# Properties predicted by machine learning

Within ML-HSE, a Cr-on-Si substitution in monoclinic BaSi2O5 (remark: further charges may be stable) is found to have a charge-state transition level (-1/0) referenced to the VBM of 4.28 eV.

Within ML-r2SCAN with HSE06 band edges, Cu vacancy in Cu2ZnSnS4 (space group I-42m) (remark: further charges may be stable) is found to have a charge-state transition level (-1/0) referenced to the VBM of 0.04 eV.